None of the values below was calculated or measured; each is a machine-learned estimate of what the named method would yield. Some random noise has been added.

As for an As vacancy neighboring a Ru atom occupying a B lattice site in cubic BAs, the binding energy (positive if they attract) (between neutral defects) with ML-predicted HSE06 comes out at about 3.0 eV.
ML-predicted r2SCAN predicts the interfacial work of separation (both surfaces relaxed, impurity retained by the one that binds it more strongly) for Ir (111)/ZnTiO3 (0001) (ilmenite type) with Ti at 1/2 monolayer coverage between film and substrate (remark: not checked against measurements) to be about 3.38 J/m².
The ML-predicted HSE06 binding energy for neutral defects (isolated defects minus complex) for interstitial Ag next to interstitial Au in zinc-blende SiGe (F-43m, an ordered alloy) is 1.4 eV.
In ML-predicted r2SCAN, the work of separation (relaxed, with the impurity staying on whichever surface gives the lower energy) associated with Ta (110) in contact with BeO (11-20) (wurtzite type) across an interface containing P at an areal density of 12.3 nm^-2 (remark: not checked against measurements) is about 0.02 J/m².
